Within ML-r²SCAN+rVV10, aluminum yttrium hafnium silicon oxynitride glass (Al0.6Y0.16Hf0.15Si0.09O0.648N0.648) (remark: a learned potential made the glass) is found to have a ρ of 4.73 g/cc. Within ML-r²SCAN+rVV10, amorphous Sb28Te72 (remark: a learned potential made the glass) is found to have a ρ of 5.88 g/cc. non-crystalline Fe0.77B0.15Ta0.08 was studied in ML-r²SCAN (remark: a learned potential made the glass), where its ρ equals 8.64 g/cc. Within ML-r²SCAN+rVV10, Te0.71S0.21Ag0.08 glass (remark: a learned potential made the glass) is found to have a ρ of 5.53 g/cc. hafnium silicon zirconium oxynitride glass (Hf0.49Si0.42Zr0.09O1.634N0.244) was studied in ML-r²SCAN+rVV10 (remark: a learned potential made the glass), where its ρ equals 6.22 g/cc. Within ML-r²SCAN+rVV10, silicon zirconium calcium oxynitride glass (Si0.76Zr0.16Ca0.08O0.881N0.692) (remark: a learned potential made the glass) is found to have a ρ of 3.22 g/cc. Within ML-r²SCAN+rVV10, Ti0.54Ge0.2Zr0.18In0.08O1.96 glass (remark: a learned potential made the glass) is found to have a ρ of 4.51 g/cc. Within ML-r²SCAN+rVV10, Sn0.56Si0.29In0.11Zn0.04O1.9 glass (remark: a learned potential made the glass) is found to have a ρ of 5.30 g/cc. non-crystalline Co0.76B0.2Si0.04 was studied in ML-r²SCAN (remark: a learned potential made the glass), where its ρ equals 8.19 g/cc. Within ML-r²SCAN, non-crystalline Co0.64Al0.18Mo0.1Zr0.08 (remark: a learned potential made the glass) is found to have a ρ of 7.73 g/cc. amorphous Si73Mg18Co9 oxynitride with 22% N was studied in ML-r²SCAN+rVV10 (remark: a learned potential made the glass), where its ρ equals 2.80 g/cc. aluminum lead silicon oxynitride glass (Al0.6Pb0.33Si0.07O0.548N0.548) was studied in ML-r²SCAN+rVV10 (remark: a learned potential made the glass), where its ρ equals 5.25 g/cc.